| compound | symmetry | theory | bulk resistivity at room temperature [micro-ohm cm] |
|---|---|---|---|
| niobium cobalt boride (NbCoB) | Pnma | ML-DFT-r2SCAN | 55 |
| Bi2PN | P1 | ML-DFT-r2SCAN | 73 |
| Ti5NbGeC4 | P3m1 | ML-PBEsol with spin–orbit coupling | 26.5 |
| scandium indium boride (Sc3InB) | Pm-3m | ML-DFT-r2SCAN | 80 |
| Y2AsTe | R-3m | ML-PBEsol with spin–orbit coupling | 21.7 |
| strontium bismuth nickel selenide (SrBi2NiSe5) | P3 | ML-DFT-PBEsol | 137 |
| V-Rh-Zn compound VRh6Zn5 | Cmmm | ML-DFT-r2SCAN | 15.4 |
| Mg-Hf-Ir-Ag compound Mg2HfIr2Ag | P-3m1 | ML-DFT-r2SCAN | 17.1 |
| V-Ba compound V2Ba | C222 | ML-DFT-r2SCAN | 80 |
| titanium tungsten boride (Ti3WB4) | Pm | ML-PBEsol with spin–orbit coupling | 16.2 |
| YMnGa10GeC8 | P4/nmm | ML-DFT-PBEsol | 55 |
| titanium antimonide (TiSb2) | Fddd | ML-DFT-r2SCAN | 60 |